Rough figures, taken from calculations and perturbed at random

| Compound | Space group | Case | Theory | Remark | Result |
|---|---|---|---|---|---|
| rutile GeO2 | P42/mnm | Al on Ge's site next to Al on Ge's site | approximate HSE06 hybrid DFT | - | binding energy (positive if they attract) (between neutral defects) 0.28 eV |
| monoclinic HfO₂ | P2₁/c | complex formed by a La-on-Hf substitution and a Sn-on-Hf substitution (La(Hf)–Sn(Hf)) | approximate HSE06 hybrid DFT | - | binding energy (positive if they attract) (La_Hf(-1) + Sn_Hf(-2) → La_Hf–Sn_Hf(-3)) -0.22 eV |
| diamond cubic Si | Fd3̄m | As–vacancy pair (E center) (As(Si)–v(Si)) | approximate HSE06 hybrid DFT | the host may rearrange around v_Si(-2) | binding energy (positive if they attract) (As_Si(+1) + v_Si(-2) → As_Si–v_Si(-1)) 1.64 eV |
| ordered Hf₀.₅Zr₀.₅O₂ | Pc | complex formed by a Sc-on-Hf substitution and a Sr-on-Hf substitution (Sc(Hf)–Sr(Hf)), an ordered alloy | approximate HSE06 hybrid DFT | the host may rearrange around Sc_Hf–Sr_Hf(+2); the host may rearrange around Sr_Hf(+2) | binding energy (positive if they attract) (Sc_Hf(0) + Sr_Hf(+2) → Sc_Hf–Sr_Hf(+2)) 0.61 eV |
| baddeleyite (ZrO₂) | - | complex formed by a Hf-on-Zr substitution and F at an interstitial site (Hf(Zr)–Fᵢ) | approximate HSE06 hybrid DFT | Hf_Zr–F_i can rearrange into a lower defect; F_i can rearrange into a lower defect | binding energy (positive if they attract) (Fermi level at the conduction band's bottom) 0.04 eV |
| bixbyite In₂O₃ | - | complex formed by a Si-on-In substitution and a Ti-on-In substitution (Si(In)–Ti(In)) | approximate HSE06 hybrid DFT | - | binding energy (positive if they attract) (Si_In(+1) + Ti_In(+1) + h⁺ → Si_In–Ti_In(+3)) 0.58 eV |
| indium gallium zinc oxide (InGaZnO₄) | P2/m | complex formed by an Al-on-Zn substitution and a N-on-O substitution (Al(Zn)–N(O)), an ordered alloy | approximate HSE06 hybrid DFT | - | binding energy (positive if they attract) (Al_Zn(+1) + N_O(-1) → Al_Zn–N_O(0)) 0.43 eV |
| molybdenite (MoS₂) | P6₃/mmc | complex formed by a Cl-on-S substitution and a Cl-on-S substitution (Cl(S)–Cl(S)) | approximate HSE06 hybrid DFT | - | binding energy (positive if they attract) (Fermi level at mid-gap) 0.21 eV |
| hafnon (HfSiO₄) | - | complex formed by a missing Hf atom and H at an interstitial site (v(Hf)–Hᵢ) | approximate HSE06 hybrid DFT | the host may rearrange around v_Hf–H_i(+1) | binding energy (positive if they attract) (v_Hf(0) + H_i(+1) → v_Hf–H_i(+1)) 1.47 eV |
| zincite (ZnO) | - | complex formed by a Si-on-Zn substitution and a Sn-on-Zn substitution (Si(Zn)–Sn(Zn)) | approximate HSE06 hybrid DFT | - | binding energy (positive if they attract) (Si_Zn(+2) + Sn_Zn(+1) + e⁻ → Si_Zn–Sn_Zn(+2)) 0.58 eV |
| α-quartz SiO₂ | P3₂21 | complex formed by a Zr-on-Si substitution and the O self-interstitial (Zr(Si)–Oᵢ) | approximate HSE06 hybrid DFT | - | binding energy (positive if they attract) (Zr_Si(0) + O_i(+1) → Zr_Si–O_i(+1)) 0.88 eV |
| zinc-blende GaAs | - | complex formed by a B-on-Ga substitution and a Mg-on-Ga substitution (B(Ga)–Mg(Ga)) | approximate HSE06 hybrid DFT | - | binding energy (positive if they attract) (between neutral defects) -0.21 eV |
| β-Ga2O3 | C2/m | Si on Ga's site next to Si on Ga's site | approximate HSE06 hybrid DFT | - | binding energy (positive if they attract) (Fermi level at the conduction band's bottom) -0.3 eV |
| tetragonal SrTiO₃ | I4/mcm | complex formed by an Al-on-Ti substitution and a missing O atom (Al(Ti)–v(O)) | approximate HSE06 hybrid DFT | sensitive to the host's soft mode; the perfect host can distort, which the reference lacks | binding energy (positive if they attract) (between neutral defects) 3.07 eV |
| 4H-SiC | P63mc | C on Si's site next to S on C's site | approximate HSE06 hybrid DFT | C_Si–S_C can rearrange into a lower defect | binding energy (positive if they attract) (Fermi level at the conduction band's bottom) 2.51 eV |
| beta-Si₃N₄ | - | complex formed by a missing Si atom and H at an interstitial site (v(Si)–Hᵢ) | approximate HSE06 hybrid DFT | v_Si(-4) may not be converged; v_Si can rearrange into a lower defect | binding energy (positive if they attract) (v_Si(-4) + H_i(+1) → v_Si–H_i(-3)) 4.44 eV |
| wurtzite GaN | P6₃mc | complex formed by a Sn-on-Ga substitution and H at an interstitial site (Sn(Ga)–Hᵢ) | approximate HSE06 hybrid DFT | - | binding energy (positive if they attract) (Sn_Ga(+1) + H_i(+1) → Sn_Ga–H_i(+2)) -0.35 eV |
| wurtzite AlN | P63mc | Hf on Al's site next to Hf on Al's site | approximate HSE06 hybrid DFT | - | binding energy (positive if they attract) (between neutral defects) 1.6 eV |
| theta-Al₂O₃ | - | complex formed by a F-on-O substitution and a missing Al atom (F(O)–v(Al)) | approximate HSE06 hybrid DFT | - | binding energy (positive if they attract) (between neutral defects) 6.74 eV |
| C-type Y₂O₃ | - | complex formed by an Al-on-Y substitution and a N-on-O substitution (Al(Y)–N(O)) | approximate HSE06 hybrid DFT | - | binding energy (positive if they attract) (Fermi level at mid-gap) 0.18 eV |
| rutile SnO2 | P42/mnm | Ga on Sn's site next to Zn on Sn's site | approximate HSE06 hybrid DFT | the host may rearrange around Ga_Sn–Zn_Sn(0) | binding energy (positive if they attract) (between neutral defects) 1.15 eV |
| rutile TiO2 | P42/mnm | vacancy of Ti next to interstitial H | approximate HSE06 hybrid DFT | sensitive to the host's soft mode; the host may rearrange around v_Ti–H_i(0); the host may rearrange around v_Ti(0) | binding energy (positive if they attract) (between neutral defects) 2.34 eV |